NbS–4H-SiC(0001) interface / ML-r²SCAN with HSE06 band edges (remark: this method failed a lab check) / electron barrier: 0.32 eV
Cu2ZnSnS4(100)/NaHF2(01-12) / ML-r²SCAN+rVV10 with HSE06 band edges / valence offset (film less substrate): 3.82 eV
RaSrSiS4 in P21/m / ML-r²SCAN and r²SCAN+rVV10 / electronic permittivity: 4.41
Cu3Au(111) contact to ML BiOI / ML-r²SCAN+rVV10 with HSE06 band edges (remark: this method failed a lab check) / electron barrier: -0.45 eV
BaSr3O12 in Aea2 / ML-DFT-HSE06 / electronic permittivity: 2.71
Zr3Y11Ge4 in P6/mmm / ML-DFT-r2SCAN / estimated band gap: 0.00 eV
non-crystalline As0.49Sb0.06S0.45 / ML-r²SCAN+D3 (remark: a learned potential made the glass) / formation energy: -0.02 eV/atom
Ta4CoZnGa2 in R-3m / ML-DFT-r2SCAN / plasma frequency: 2.83 eV